Estimated by a model fitted to DFT

## 4H-SiC [P63mc], As on Si's site next to Br on Si's site
estimated HSE06 results
remark: shallow levels aren't counted
(4+/3+) level relative to the valence band maximum: 0.21 eV

## Al₂O₃ [C2/m, no. 12], interstitial ruthenium diffusion, θ-phase, 2+ charge state
estimated r2SCAN results
migration barrier: 1.24 eV

## monoclinic HfO₂, Liᵢ–Hᵢ pair
ML-predicted HSE06 results
remark: shallow levels aren't counted
(0/2−) level relative to the valence band maximum: 5.69 eV

## ordered Hf₀.₅Zr₀.₅O₂ [Pc, no. 7], v_{Zr}–v_{Hf} pair, an ordered alloy
ML-predicted HSE06 results
binding energy for v_{Hf}[−] + v_{Zr}[−] -> (v_{Hf}-v_{Zr})[2−] (energy released on pairing): 1.39 eV

## ZrO₂ [P2₁/c, no. 14], interstitial carbon diffusion, monoclinic, 2+ charge state
estimated r2SCAN results
migration barrier: 1.31 eV